Neural-network predictions for real and hypothetical materials (not simulated directly)

KNiPO4 (P4_2/mnm), at 300 K; ML-r2SCAN+rVV10; lattice contribution to thermal conductivity in the isotopically pure limit 2.39 W/(m·K)
RaCO3 (Pnma); ML-r2SCAN meta-GGA; r2SCAN-BTE orientationally averaged lattice thermal conductivity at 300 K in the isotopically pure limit 2.09 W/(m·K)
SrCa3S4 (P4/mmm), at 300 K; ML-r2SCAN+rVV10; lattice contribution to thermal conductivity in the isotopically pure limit 11.4 W/(m·K)
double perovskite Sr2AlSbO6, at 300 K; ML-r2SCAN meta-GGA; lattice contribution to thermal conductivity in the isotopically pure limit 8.6 W/(m·K)
NaMgSb3S (Pnma), temperature: 300; ML-r2SCAN meta-GGA; r2SCAN-BTE orientationally averaged lattice thermal conductivity at 300 K in the isotopically pure limit 1.00 W/(m·K)
C6H5IO (P2_12_12_1), at 300 K; ML-r2SCAN meta-GGA; lattice contribution to thermal conductivity in the isotopically pure limit 1.22 W/(m·K)
CaGaO(BO3) (C2/c), at 300 K; ML-r2SCAN meta-GGA; lattice contribution to thermal conductivity in the isotopically pure limit 3.3 W/(m·K)
CaSn(AsO4)2 (C2/m), at 300 K; ML-r2SCAN meta-GGA; lattice contribution to thermal conductivity in the isotopically pure limit 4.4 W/(m·K)
MgBeGe2N4 (P1); ML-r2SCAN+rVV10; r2SCAN-BTE orientationally averaged lattice thermal conductivity at 300 K in the isotopically pure limit 53 W/(m·K)
KBaHgSb (P4/nmm), at 300 K; ML-r2SCAN+rVV10; lattice contribution to thermal conductivity in the isotopically pure limit 0.62 W/(m·K)
Fr2AgAs (Cmcm); ML-r2SCAN+rVV10; r2SCAN-BTE orientationally averaged lattice thermal conductivity at 300 K in the isotopically pure limit 0.65 W/(m·K)
Na3TlPb2Br8 (Pbam); ML-r2SCAN+rVV10; r2SCAN-BTE orientationally averaged lattice thermal conductivity at 300 K in the isotopically pure limit 0.43 W/(m·K)
CdTi5Nb6O26 (P3); ML-r2SCAN meta-GGA; r2SCAN-BTE orientationally averaged lattice thermal conductivity at 300 K in the isotopically pure limit 2.50 W/(m·K)
CdSnF6 (P-31c), at 300 K; ML-r2SCAN meta-GGA; lattice contribution to thermal conductivity in the isotopically pure limit 2.03 W/(m·K)
CsRbCaH4 (I4mm), at 300 K; ML-r2SCAN meta-GGA; lattice contribution to thermal conductivity in the isotopically pure limit 2.44 W/(m·K)
CuMg2ScO4 (P-3m1), at 300 K; ML-r2SCAN meta-GGA; lattice contribution to thermal conductivity in the isotopically pure limit 24.0 W/(m·K)